Output of a DFT surrogate for possibly hypothetical materials (not calculations)

ML-HSE06, on the structure from r²SCAN+U run on Mn2V2O7 (#43) finished: optical dielectric constant = 4.38
ML-DFT-r2SCAN run on Al8In3GaSb12 (F-43m) finished: electronic part of the relative permittivity at the r²SCAN level = 11.8
ML-DFT-HSE06 run on NbHfO5 (#1) finished: optical dielectric constant = 4.32
ML-DFT-HSE06 run on Li2SbS3 (P-1) finished: optical dielectric constant = 5.00
ML-DFT-r2SCAN run on lanarkite-type Pb2MoO5 finished: electronic part of the relative permittivity at the r²SCAN level = 4.34
ML-DFT-r2SCAN run on Rb4Pa3US12 (#229) finished: electronic part of the relative permittivity at the r²SCAN level = 7.98
ML-DFT-HSE06 run on Cr3TeO8 (P21/c) finished: optical dielectric constant = 5.43
ML-DFT-r2SCAN run on Ho3PON4 (I4/mcm) finished: optical dielectric constant = 6.30
ML-DFT-HSE06 run on Ag2HgSnTeS3 (C2/m) finished: optical dielectric constant = 7.93
ML-DFT-HSE06 run on Co9H36C32N3 (#2) finished: optical dielectric constant = 3.72
ML-DFT-r2SCAN run on Cs3SmSb2 (Ibam) finished: electronic part of the relative permittivity at the r²SCAN level = 5.59
ML-DFT-HSE06 run on AlSiTe (#166) finished: optical dielectric constant = 7.96
ML-DFT-r2SCAN run on Pr3Ta2NbO12 (#44) finished: optical dielectric constant = 4.72
ML-DFT-r2SCAN run on BaScAgTe3Mo3S7 (#63) finished: electronic part of the relative permittivity at the r²SCAN level = 10.1
ML-r²SCAN and r²SCAN+rVV10 run on InAl3Se4 (P63mc) finished: optical dielectric constant = 6.23
ML-r²SCAN+U and HSE06 run on MnNb4O12 (P1) finished: optical dielectric constant = 5.20